compound & method & remark & electron barrier [eV] \\
\hline
YSn3/InP(110) & ML-r²SCAN with HSE06 band edges & this method failed a lab check & 0.20 \\